# Estimates from a network trained on simulations for materials that may not exist

Task: estimate the ML-DFT-r2SCAN result for the (110) surface of TmNi4Cd (F-43m).
Answer: vacuum work function 4.02 eV

Q: What does ML-HSE06 with spin–orbit coupling give for the GaSb0.875As0.125/In0.4375Al0.5Ga0.0625As0.75P0.25 heterojunction on a (001) In0.375Al0.625As substrate (remark: this method failed a lab check)?
A: The valence band offset (GaAs0.125Sb0.875 relative to In0.4375Al0.5Ga0.0625As0.75P0.25) is 1.20 eV.

Task: estimate the ML-r²SCAN+U+rVV10 result for NaPdInCl6 (P312).
Answer: electron effective mass 17.0 m_0

Task: estimate the ML-r²SCAN+rVV10 result for melt-quenched amorphous Ti0.55Si0.2Sr0.14Zr0.11O1.86 (remark: a learned potential made the glass).
Answer: Young's modulus (Y) 95 GPa